Estimates from a network trained on simulations:

At the ML-DFT (r2SCAN) level, Sr4Al3ZnIn9Ga (space group P4/mmm) shows a plasma frequency of 4.83 eV. According to ML-DFT (r2SCAN), Zr15As8Ir4Pt5 (space group Pbam) has a plasma frequency of 1.99 eV.